Estimated by a model fitted to DFT

## theta-Al2O3 (space group C2/m), 1NN complex of Ge occupying one Al site with a single Ga atom replacing Al
ML-HSE06 results
binding energy associated with Ga_Al(0) + Ge_Al(+1) → Ga_Al–Ge_Al(+1): -0.01 eV

## alpha-quartz SiO2 (space group P3221), Sc_Si-O_i complex
ML-HSE06 results
stabilization energy of the pair in Sc_Si(-1) + O_i(-2) → Sc_Si–O_i(-3): -0.97 eV

## tetragonal SrTiO3, nearest-neighbor pair of a Na_Sr substitution and a Ca_Ti substitution
ML-predicted HSE06 results
energy released by the reaction Ca_Ti(0) + Na_Sr(-1) → Ca_Ti–Na_Sr(-1): 0.28 eV

## germanium, Al in place of one Ge atom next to substitutional Se on the Ge sublattice
surrogate HSE06 results
binding energy with pair and constituents neutral: 1.74 eV